Neural-network predictions for possibly hypothetical materials (not calculations).

At the ML-DFT (r2SCAN) level, rhombohedral La$_{2}$Ir$_{3}$Sn (space group R$\bar{3}$m) shows a bulk modulus of 149 GPa.
At the ML-DFT (r2SCAN) level, triclinic Zr$_{5}$Ge$_{4}$ (space group P1) shows a bulk modulus of 128 GPa.
At the ML-DFT (r2SCAN) level, Na4CuAuP2 (space group C2/m) shows a bulk modulus of 37 GPa.
According to ML-r2SCAN+rVV10, rhombohedral NiPtTe$_{2}$ (space group R3m) has a bulk modulus of 65 GPa.
According to ML-DFT (r2SCAN), triclinic CaSc$_{2}$Cd$_{2}$Ga$_{2}$Sb$_{2}$Te$_{6}$ (space group P$\bar{1}$) has a bulk modulus of 40 GPa.
According to ML-r2SCAN+rVV10, C15H18Br3ClO3 (space group C2) has a bulk modulus of 11 GPa.
At the ML-DFT (r2SCAN) level, Li2Eu2ZnCu3F16 (space group P-1) shows a bulk modulus of 68 GPa.
At the ML-DFT (r2SCAN) level, tetragonal CuMo$_{2}$ (space group I4/mmm) shows a bulk modulus of 230 GPa.
According to ML-DFT (r2SCAN), Cr16CuGe4B8Se8 (space group P63/mmc) has a bulk modulus of 95 GPa.
According to ML-r2SCAN+U, Fe5O4 (space group P4/mbm) has a bulk modulus of 153 GPa.
At the ML-DFT (r2SCAN) level, rhombohedral SrPt$_{12}$Si$_{6}$ (space group R$\bar{3}$m) shows a bulk modulus of 180 GPa.
At the ML-DFT (r2SCAN) level, ErLuV2O8 (space group Cmcm) shows a bulk modulus of 123 GPa.